ML estimates for known or invented materials:

RhZrSi (P-62m)
functional: ML-r²SCAN
electrical resistivity at 300 K: 98 μΩ·cm

ML antimonene/VN(100) interface
functional: ML-r2SCAN+rVV10 with HSE06 band edges
remark: this method failed a lab check
Schottky barrier Φn: 0.44 eV

Nb2GaFe7 (Cmmm)
functional: ML-r²SCAN
incompressibility: 163 GPa

Ba6CaTi(BO3)6 (R-3), neutral B vacancy, B-rich
functional: ML-r²SCAN
E_f: 8.75 eV

YHf2GeC (Cmcm)
functional: ML-r²SCAN
incompressibility: 130 GPa

Sc (scandium) (Fm-3m), (111) facet
functional: ML-r²SCAN
Ead of S using r²SCAN: -3.88 eV

a-Si0.81Ta0.19O1.114N0.654
functional: ML-HSE
remark: a learned potential made the glass
estimated electronic band gap taking tail states into account: 3.29 eV

tetragonal MgTa2O6(100)/orthorhombic MoO3(100) junction
functional: ML-r2SCAN+rVV10 with HSE06 band edges
VBO (film − the substrate): 1.40 eV

Bi2O5Te (Aem2), tin at the bismuth position, at the allowed chemical potentials that minimize its formation energy
functional: ML-r2SCAN+rVV10 with HSE06 band edges
remark: further charges may be stable
E_form (EF at midgap): 1.35 eV

CdLiPO4 (Pnma)
functional: ML-r²SCAN
effective mass of a hole (m*h): 2.52 mₑ

AlNa2O2 (R-3m)
functional: ML-GGA-PBEsol
modulus of rigidity (G): 20.9 GPa

ScLaIr4 (F-43m)
functional: ML-r²SCAN
estimated VBM–CBM gap: 0.00 eV

hexagonal BeO(10-10)/tetragonal TiH2(112), coincidence cell 3
functional: ML-r2SCAN+rVV10
remark: this method failed a lab check
work of separation (WoS): 1.27 J m⁻²

Gd4K7CsO28 (P3)
functional: ML-r2SCAN+U+rVV10
E_form: -1.55 eV/atom

TbSrNaBr6 (P-31c)
functional: ML-r2SCAN+rVV10
effective mass of a hole (m*h): 2.58 mₑ

W4Pd3Sr6N9 (I4/mcm)
functional: ML-GGA-PBEsol
E_form: -0.84 eV/atom

BaCu3Fe2Sb2O12 (Pn-3)
functional: ML-r2SCAN+U and HSE06
static εr: 16.0

Hg2Ag3CuGe2S8 (I-42m), (102) facet
functional: ML-r²SCAN
IP: 5.59 eV

SnCaO2S (P4mm)
functional: ML-r²SCAN
average electron effective mass: 0.251 mₑ

SnLi2SeS2 (Cmc21)
functional: ML-r2SCAN and r2SCAN+rVV10
static εr: 7.5

PtNi2Ta (Cmcm)
functional: ML-r²SCAN
electrical resistivity at 300 K: 24.1 μΩ·cm

a-Si46B21N5H28 (at.%, mass density 1.614 g cm⁻³)
functional: ML-r2SCAN+rVV10
remark: a learned potential made the glass
modulus of elasticity: 48.5 GPa

GaPd3La3 (Cmmm)
functional: ML-r²SCAN
electrical resistivity at 300 K: 103 μΩ·cm

a-(SiO2)0.713(K2O)0.109(ZrO2)0.138(Al2O3)0.04
functional: ML-r2SCAN with HSE06's shift
remark: a learned potential made the glass; this method failed a lab check
estimated Tauc bandgap Eg: 5.96 eV

ScPt3/AlSb(001)
functional: ML-r2SCAN with HSE06 band edges
remark: this method failed a lab check
Schottky barrier Φn: 0.98 eV

GdBClO4F (P4/mmm)
functional: ML-r²SCAN
estimated VBM–CBM gap: 3.20 eV

Sn2UNa3S6 (C2/m), (100) facet, from the bulk band edges
functional: ML-r2SCAN+rVV10
IP: 4.52 eV

ScAsO4 (scandium arsenate) (I41/amd), temperature: 300
functional: ML-r²SCAN
Tr(κL)/3 of the isotopically pure material at room temperature (BTE, r2SCAN functional): 9.7 W/m·K

a-Ge0.8Al0.17Sc0.03O1.655N0.164
functional: ML-HSE
remark: a learned potential made the glass
estimated electronic band gap taking tail states into account: 4.12 eV

Ge (germanium) (P63/mmc), boron at a substitutional site
functional: ML-r2SCAN with HSE06 band edges
remark: further charges may be stable
(0/−1) defect level above the top of the valence band: 0.02 eV

BaSi7N10 (P1), sulfur at the nitrogen position, at the allowed chemical potentials that minimize its formation energy
functional: ML-r2SCAN with HSE06 band edges
remark: further charges may be stable
E_form (EF at midgap): 2.39 eV

Sr0.5Pb0.5Hf0.25Sn0.75O3/AgNbO3 on La0.5Bi0.5GaO3(001)
functional: an ML model of a dielectric-dependent hybrid + spin-orbit coupling
remark: this method failed a lab check
CBO (second layer − the first layer): -1.90 eV